Predictions of a model fitted to DFT for possibly hypothetical materials.

Ba2Sr5AlIn4 [#63] / ML-r²SCAN / predicted band gap 0.00 eV
Ba2ScBiTe5 [Cmc21] / ML-r2SCAN+rVV10 / electron effective mass 0.58 electron masses
(100) Ba10MgSnSbP7 surface [#24] / ML-r²SCAN / adsorption energy of OH by r2SCAN -1.49 eV
Sr2Au4Zn3Al [#115] / ML-r²SCAN / bulk modulus 75 GPa